Output of a DFT surrogate for known or invented materials.

| Compound | Symmetry | Functional | Imaginary part of the dielectric constant due to interband transitions at 3 eV |
|---|---|---|---|
| hexagonal Cu₄PdTb | P6̄m2 | ML-DFT-r2SCAN | 10 |
| tetragonal TiCuCAl | P4/nmm | ML-DFT-r2SCAN | 13 |
| monoclinic Ag₃Ga₃Nb₅Ti | P2 | ML-DFT-r2SCAN | 18 |
| cubic NiLa₃ | Pm3̄m | ML-DFT-r2SCAN | 10 |
| orthorhombic V₂P₅ | Pnma | ML-DFT-r2SCAN | 19 |
| tetragonal BaNi₂SbSn | I4mm | ML-DFT-r2SCAN | 7.7 |
| trigonal ZrU₃As₂P₂ | P3m1 | ML-DFT-r2SCAN | 12 |
| hexagonal Sn₃Tc₅C | P6₃/mcm | ML-DFT-r2SCAN | 16 |
| trigonal Au₂AgFe₂Zn₇ | P3̄m1 | ML-DFT-r2SCAN | 14 |
| Al4Y3Zn | I4/mmm | ML-DFT-r2SCAN | 16 |
| orthorhombic MgY₃Sr₂ | Cmmm | ML-DFT-r2SCAN | 6.1 |
| orthorhombic Sn₄Mn₃La₆Ge₂ | Amm2 | ML-DFT-r2SCAN | 13 |
| Sc4ZnInGe2 | R-3m | ML-DFT-r2SCAN | 14 |
| tetragonal Al₄InPd₃Y₂ | P4̄m2 | ML-DFT-r2SCAN | 8 |
| cubic RhYSi | P2₁3 | ML-DFT-r2SCAN | 12 |
| orthorhombic Er₂₅Si₁₀Hg₄Te₆ | Cmce | ML-DFT-r2SCAN | 11 |
| Mg4Pd2GeTi | P-6m2 | ML-DFT-r2SCAN | 12 |
| monoclinic Ni₄Rh₂Co₅ | C2/m | ML-DFT-r2SCAN | 15 |
| hexagonal Co₃VSc₂ | P6₃/mmc | ML-DFT-r2SCAN | 20 |
| orthorhombic InNi₂Y₂ | Cmmm | ML-DFT-r2SCAN | 11 |
| cubic AlTc₂Si | Fm3̄m | ML-DFT-r2SCAN | 14 |
| orthorhombic YAgGe₄PbSe₃ | Pmma | ML-DFT-r2SCAN | 16 |
| cubic Al₃PtSc | Pm3̄m | ML-DFT-r2SCAN | 13 |
| cubic Ca₆Si₅C₂ | F4̄3m | ML-DFT-r2SCAN | 11 |
| Y6Ta3V2Zn14GaIr9 | C2/m | ML-DFT-r2SCAN | 15 |
| monoclinic Cu₂₁Ga₁₆In₉Al₂Ca₆ | C2 | ML-DFT-r2SCAN | 12 |
| hexagonal CuMgSr | P6̄m2 | ML-DFT-r2SCAN | 3.4 |
| Zr3Cu4Ge4 | P-1 | ML-DFT-r2SCAN | 17 |
| tetragonal ZrPd₆Co | P4/mmm | ML-DFT-r2SCAN | 19 |
| tetragonal Ga₃CoFe₄ | P4/mmm | ML-DFT-r2SCAN | 13 |
| tetragonal Ga₂SeNb₂ | P4/mbm | ML-DFT-r2SCAN | 17 |
| ZrAg2Pt5 | I4/mmm | ML-DFT-r2SCAN | 18 |